To the reader: each result here is what a machine-learned model estimates the named functional would give, not a calculation or measurement. Some random noise has been added.

If ML-estimated r2SCAN+rVV10 is used for FeSi-structured RhSi (001) covered first with F at a coverage of 2/3 ML and then with Cu (111) (remark: this method has passed no lab check, and failed one on pairs that react), the resulting film-substrate work of separation (including relaxation, with the impurity remaining on the surface where it is more stable) is 0.5 J/m².
Question: For a pair made of Cl on the N site and vanadium on the Ga site in wurtzite gallium(III) nitride (No. 186), what is the Eb for neutral defects (> 0 is attractive) in ML-estimated HSE06 hybrid DFT? Answer: 0.8 eV.
Checked the ML-estimated HSE06 hybrid DFT sequential binding energy (energy with which the preformed neutral cluster holds one further neutral interstitial) for an extra Ru atom between lattice sites held at a single Sn2V defect in diamond cubic silicon and got 2.64 eV.
With the ML-estimated r2SCAN meta-GGA functional, the bulk-to-interface transfer energy (dopant energy at the best interface site minus that in the semiconductor) for interstitial Zn in the interfacial region of ZrIr3/SiGe (100) (remark: an idealized interface) works out to about -2.3 eV.
Going by ML-estimated r2SCAN meta-GGA, the dopant segregation energy for an interface between ErSi and Ge (110) containing interstitial Mo (remark: an idealized interface) should be -2.76 eV.
The value we adopt for the ML-estimated HSE06 hybrid DFT E_bind for neutral pair from neutral constituents (> 0 is attractive) of the complex formed by a copper interstitial defect and an oxygen substitutional on arsenic (Cuᵢ–O_As) in zinc blende aluminum arsenide is 0.6 eV.
